Estimates for ideal, clean interfaces

Within ML-estimated r2SCAN+rVV10, P63/mmc Ru(0001) on I4/mmm Li2CN2(101) (remark: this method failed a lab check: work of separation) is found to have an ideal work of separation of 0.8 J m-2. Ibam V6Si5(010) on I4/mmm In(001) was studied in ML-estimated r2SCAN+rVV10, where its ideal work of separation equals 2.2 J m-2. P6_3mc InN(11-20) covered by P3_121 BaZnO2(01-12) was studied in ML-estimated r2SCAN+rVV10, where its ideal work of separation equals 1.5 J m-2. Within ML-estimated r2SCAN+rVV10, Fm-3m K2PtCl6(111) covered by Pnma GeSe(100) is found to have an ideal work of separation of 0.3 J m-2. Within ML-estimated r2SCAN+rVV10, R-3m LiPb(01-12) on P-6m2 TaN(10-10) is found to have an ideal work of separation of 1.2 J m-2. Pm-3n Cr3Si(110) on P63/mmc Mg(10-11) was studied in ML-estimated r2SCAN+rVV10, where its ideal work of separation equals 2.9 J m-2. Within ML-estimated r2SCAN+rVV10, In(101) on C(001) (diamond structure) (remark: this method failed its lab check) is found to have an ideal work of separation of 1.6 J m-2. I-43d Cu15Si4(100) covered by I4_1md TaP(001) was studied in ML-estimated r2SCAN+rVV10, where its ideal work of separation equals 4.1 J m-2. Within ML-estimated r2SCAN+rVV10, I4/mmm BaO2(001) covered by Pm-3m VIr3(100) (remark: this method failed a lab check: work of separation) is found to have an ideal work of separation of 4.2 J m-2. P-3m1 Mg3Sb2(10-11) covered by Cmcm CaAg(010) was studied in ML-estimated r2SCAN+rVV10 (remark: this method failed a lab check: work of separation), where its ideal work of separation equals 1.1 J m-2. Fm-3m YN(100) covered by P-6m2 TaN(11-20) was studied in ML-estimated r2SCAN+rVV10 (remark: this method failed a lab check: work of separation), where its ideal work of separation equals 2.1 J m-2. Within ML-estimated r2SCAN+rVV10, Pm-3m CsPbBr3(110) covered by Fd-3m Ge(100) is found to have an ideal work of separation of 0.5 J m-2.